Machine-learning estimates for materials that may not exist (not simulated directly).

graphite-structured C(0001)/Fe(110) interface; ML-r2SCAN+rVV10 (remark: this method failed a lab check); work of separation (WoS) 0.72 J m⁻²
GaN channel with an amorphous As0.7Zr0.3O2.35 dielectric; ML-r2SCAN with hybrid band edges (remark: a learned potential made the glass; this method failed a lab check); CBO (As0.7Zr0.3O2.35 − GaN) 1.92 eV
monolayer phosphorene on NbS2; ML-r2SCAN+rVV10 with HSE06 band edges (remark: this method failed a lab check); n-SBH 1.34 eV
Ca2SiSe4 in R-3m, neutral Se vacancy, Se-rich; ML-r²SCAN; defect formation energy 2.23 eV
TlInNO3 in I4122; ML-r²SCAN; CBM effective mass 1.78 m_e
largely disordered IrTi in contact with amorphous Al2O3, interfacial oxygen 7 nm⁻²; ML-r²SCAN (remark: a learned potential made the glass); work of separation W_sep without relaxation 2.97 J m⁻²
rhombohedral HfSi15S32 in R-3m; ML-r2SCANh; E_f -0.71 eV per atom
trigonal Cs3Sr2MgF9 in P-3m1; ML-HSE; estimated energy gap 8.65 eV
Hg0.5625Zn0.3125Cd0.125S0.125Se0.875/AlAs on InAs(110); ML-HSE06+SOC (remark: this method failed a lab check); VBO (Hg0.5625Zn0.3125Cd0.125S0.125Se0.875 − AlAs) -0.25 eV
triclinic Mg3Tl9At3Pb2Cl23 in P-1; ML-r2SCAN+rVV10 and HSE06; static εr 16.2
Ga(010)/single-layer h-BN; ML-r2SCAN+rVV10 with HSE06 band edges (remark: this method failed a lab check); n-SBH 3.26 eV
LaScxIn1−xO3 (x = 0.5)/BaxCa1−xTiO3 (x = 0.5) on GdScO3(001); an ML model of a dielectric-dependent hybrid+SOC (remark: this method failed a lab check); VBO (LaSc0.5In0.5O3 − Ba0.5Ca0.5TiO3) -0.18 eV
AuIn2/AlGaAs2(001) stack; ML-r2SCAN with HSE06 band edges (remark: this method failed a lab check); n-SBH 1.13 eV
film of La2O2S(0001) [P-3m1] on CdSe(10-10) [P6_3mc]; ML-r2SCAN+rVV10 with HSE06 band edges; VBO (La2O2S − CdSe) -0.56 eV
La3PbTe2 in Immm; ML-HSE; estimated energy gap 0.00 eV
Zr12Si8CuS3 in P21/m, (100) surface; ML-r²SCAN; Ead of N using r²SCAN -1.18 eV
tetragonal Li4Sn(101) slab in I4/m; ML-BEEF-vdW, on RPBE's structures; adsorption energy ΔE_O calculated with the BEEF-vdW functional -1.82 eV
triclinic FrHS2O7 in P-1; ML-r²SCAN; static εr 5.42
tetragonal K4Sc3UFeO11 in I-42m; ML-HSE; ε∞ 3.57
zinc-carbon amorphous alloy (68 at.% Zn and 32 at.% C, ρ = 2.569 g/cm³); ML-r²SCAN (remark: a learned potential made the glass); static dielectric constant 17.8
GeCaS in Pmn21; ML-HSE; estimated energy gap 0.06 eV
HfTi2Si in Cmcm, (111) surface; ML-r²SCAN; surface energy 2.22 J m⁻²
ScAg6Si in Fm-3m, (331) surface; ML-r²SCAN; surface energy 1.00 J m⁻²
rhombohedral Mg4Zn2As2Te3 in R-3m; ML-r2SCAN+rVV10; hole eff. mass 0.58 m_e